Estimated by a model fitted to DFT

ML-hybrid DFT (HSE06) gives the Nb_Si-Hf_Si complex in beta-Si3N4 (space group P6_3/m) an Eb for Hf_Si′ + Nb_Si′ → (Hf_Si–Nb_Si)′′ (positive = bound) of 0.53 eV.
surrogate hybrid DFT (HSE06) gives Br on As's site next to F on As's site in CuAu-I ordered InGaAs2 (space group P-4m2) (an ordered alloy) an Eb for Br_As^•• + F_As^× → (Br_As–F_As)^•• (positive = bound) of 0.6 eV.
surrogate hybrid DFT (HSE06) gives the Sr_Ga-Cu_Ga complex in zincblende GaAs an Eb for Cu_Ga^× + Sr_Ga^× → (Cu_Ga–Sr_Ga)^× (positive = bound) of 0.55 eV.
surrogate hybrid DFT (HSE06) gives the Nb_In-Ba_In complex in bixbyite In2O3 an Eb for n-type limit, EF = Ec (positive = bound) of 1 eV.
estimated hybrid DFT (HSE06) gives Mn on Ga's site next to a vacancy of O in InGaZnO4 (space group P2/m) (an ordered alloy) an Eb for EF = Ev + Eg/2 (positive = bound) of 0.16 eV.
ML-estimated hybrid DFT (HSE06) predicts that the Li_Sn-Ga_Sn complex in alpha-SnO has an Eb for EF = Ev + Eg/2 (positive = bound) of 0.11 eV.
ML-estimated hybrid DFT (HSE06) gives the Ga_i-P_Ga complex in hexagonal GaN an Eb for P_Ga^•• + Ga_i^• → (P_Ga–Ga_i)^••• (positive = bound) of 0.25 eV.
ML-predicted hybrid DFT (HSE06) predicts that the Co_i-Nb_Be complex in alpha-BeO has an Eb for Nb_Be^•• + Co_i^•• → (Nb_Be–Co_i)^•••• (positive = bound) of -2.01 eV.
ML-hybrid DFT (HSE06) predicts that Zr on B's site next to interstitial H in BN (space group F-43m) has an Eb for Zr_B^× + H_i′ → (Zr_B–H_i)′ (positive = bound) of 1.54 eV.
surrogate hybrid DFT (HSE06) gives C on Si's site next to Ga on C's site in 4H-SiC (space group P63mc) an Eb for p-type limit, EF = Ev (positive = bound) of 2.11 eV.
ML-predicted hybrid DFT (HSE06) predicts that the Sc_Hf-Ni_Hf complex in baddeleyite-type HfO2 has an Eb for Ni_Hf^• + Sc_Hf′ → (Ni_Hf–Sc_Hf)^× (positive = bound) of 0.5 eV.
ML-estimated hybrid DFT (HSE06) predicts that the Ti_Ge-Ag_Ge complex in rutile GeO2 has an Eb for Ag_Ge^× + Ti_Ge^× → (Ag_Ge–Ti_Ge)^× (positive = bound) of 0.24 eV.
surrogate hybrid DFT (HSE06) predicts that the Se_O-Mn_Ga complex in beta-Ga2O3 (space group C2/m) has an Eb for Fermi level at the host's own trapped hole's level (positive = bound) of -0.82 eV.
ML-predicted hybrid DFT (HSE06) gives the N_O-Ga_Al complex in sapphire (Al2O3) an Eb for Ga_Al^× + N_O^× → (Ga_Al–N_O)^× (positive = bound) of 0.15 eV.
ML-hybrid DFT (HSE06) predicts that the Ge_In-As_In complex in cubic InP (space group F-43m) has an Eb for As_In^× + Ge_In^• → (As_In–Ge_In)^• (positive = bound) of 0.13 eV.
surrogate hybrid DFT (HSE06) gives the Mg_Sc-Lu_Sc complex in C-type Sc2O3 an Eb for neutral defects (positive = bound) of 0.08 eV.